These calculated values have been blurred a little, so none is exact

crystal & symmetry & system & theory & remark & result \\
\hline
baddeleyite (ZrO₂) & - & H-Si pair (Hᵢ–Si_Zr) & approximate HSE06 hybrid DFT & - & E_bind (EF = Ev + Eg/2, energy released on pairing) 1.03 eV \\
4H-SiC & P6₃mc, No. 186 & N-Al pair (N_C–Al_Si) & approximate HSE06 hybrid DFT & - & E_bind (p-type limit, EF = Ev, energy released on pairing) 1.1 eV \\
wurtzite GaN & P6₃mc, No. 186 & In-As pair (In_Ga–As_N) & approximate HSE06 hybrid DFT & - & E_bind (neutral defects, energy released on pairing) -0.76 eV \\
diamond-cubic Ge & Fd-3m & vacancy of Ge next to interstitial Li & approximate HSE06 hybrid DFT & the atom fills the vacancy & E_bind ((V_Ge–Liᵢ) (q = 0) formed from V_Ge (q = -1) + Liᵢ (q = +1), energy released on pairing) 0.36 eV \\